Surrogate-model predictions

aluminum arsenide AlAs, Zr hopping between interstitial positions, +2 charge state by ML-estimated HSE06 hybrid DFT → migration barrier 1.95 eV
HfO2 (space group Pca21), Mn migration by the interstitial mechanism, polar orthorhombic, charge +2 by ML-estimated r2SCAN meta-GGA → migration barrier 2.72 eV
tetragonal SrTiO3, Cd hopping between interstitial positions, +2 charge state by ML-r2SCAN meta-GGA → migration barrier 0.89 eV
orthorhombic NiSi, vacancy-mediated Ag diffusion on the Ni sublattice by ML-estimated r2SCAN meta-GGA → migration barrier 2.46 eV